# Values estimated by a neural network

When amorphous Al0.5Ti0.5O1.27N0.32 on 4H-SiC is calculated with ML-r²SCAN with hybrid band edges (remark: a learned potential made the glass; this method failed a lab check), the CBO (Al0.5Ti0.5O1.27N0.32 relative to 4H-SiC) is -0.4 eV. When a Ga0.375In0.625As/InSb0.1875As0.8125 heterostructure on a (110) InAs substrate is calculated with ML-HSE06 with spin–orbit coupling (remark: this method failed a lab check), the electron barrier from In0.625Ga0.375As into InAs0.8125Sb0.1875 is 0.2 eV. We ran ML-DFT (r2SCAN) on Bi2CdGeO6 (P21/c) and found that its estimated Eg is 3.1 eV. When a Ga0.125In0.875As/Al0.25Ga0.75As0.625Sb0.375 heterostructure on a (110) InP substrate is calculated with ML-HSE06 with spin–orbit coupling (remark: this method failed a lab check), the electron barrier from In0.875Ga0.125As into Al0.25Ga0.75As0.625Sb0.375 is 0.6 eV. When CaO2 (Immm) is calculated with ML-DFT (r2SCAN) (remark: without LO-TO splitting), the highest-frequency Γ mode without LO–TO splitting is 916 cm^-1. We ran ML-DFT (r2SCAN) on a stack with a mixed oxide of beryllium (50%) and thorium (50%) between amorphous SiO2 and amorphous HfO2 (remark: a learned potential made the glass; this method failed a lab check; the HfO2 is largely crystalline) and found that its ΔVth is -0.21 V. When Sr3Bi2Pd3O12 (I4/mcm) is calculated with ML-DFT (r2SCAN), the hole mass is 2.0 m_e. We ran ML-DFT (r2SCAN) on Mg2AlTaO6 (P21/c) and found that its bulk modulus B0 is 201 GPa. We ran ML-r²SCAN with HSE06 band edges on Cr at the Mg position in Ca3MgO4 (Cmmm) (remark: further charges may be stable) and found that its (0/−) charge transition level above the VBM is 5.1 eV. We ran ML-r²SCAN+rVV10 on HfW2O8 (Pma2) and found that its CBM effective mass is 1.0 m_e. We ran an ML model of the study of adsorption in HSE06+D4 (starting from r²SCAN's structures) on the NiPtO3 (010) surface (P21/c) and found that its ΔE_ads(OH) at the HSE06-D4 level is 0.4 eV. When V2AlC on Si(001), with segregated Ba is calculated with ML-r²SCAN with HSE06 band edges (remark: this method failed a lab check), the n-type Schottky barrier is 0.2 eV. We ran ML-DFT (r2SCAN) on Y2RhB3 (P63/mmc) and found that its plasma energy is 3.0 eV. We ran ML-DFT (r2SCAN) on amorphous Sn22.9Ge4.5W4.5O68.2 (remark: a learned potential made the glass) and found that its total dielectric constant (electronic + ionic) is 14. When 1L GeSe contacted by Ti(11-20) is calculated with ML-r²SCAN+rVV10 with HSE06 band edges (remark: this method failed a lab check), the n-type Schottky barrier is 1.1 eV. When Y2Hf4Ga8Ni2Rh (P-1) is calculated with ML-DFT (r2SCAN), the formation energy is -0.7 eV per atom. When a neutral vacant Al site in NaAlTe2 (Fdd2) (Al-rich) is calculated with ML-DFT (r2SCAN), the energy of formation is 3.2 eV. We ran ML-DFT (r2SCAN) on the CaCoB4 (021) surface (Cmmm) and found that its work function Φ is 3.7 eV. We ran ML-DFT (r2SCAN) on the (100) surface of NiMnSe (P213) and found that its E_ads(H) from r2SCAN is -0.1 eV. When CdGa2Se4 (I-4) is calculated with ML-hybrid DFT (HSE06), the high-frequency relative permittivity is 6.3. When Al3Sc(111) on a C(110) (diamond structure) substrate is calculated with ML-r²SCAN+rVV10 (remark: this method failed a lab check), the work of separation is 4.1 J m-2. We ran ML-DFT (r2SCAN) on the Mn3B (100) surface (Cmcm) and found that its surface energy per unit area is 2.4 J m-2. When Li at the Sr position in BaSrHfSnO6 (F-43m) (in the growth that favours it most) is calculated with ML-r²SCAN with HSE06 band edges (remark: further charges may be stable), the defect formation enthalpy with the Fermi energy at midgap is 0.1 eV. When CuPd(110) on an Al2O3(01−12) (corundum structure) substrate is calculated with ML-r²SCAN+rVV10 with HSE06 band edges, the n-type Schottky barrier is 4.5 eV.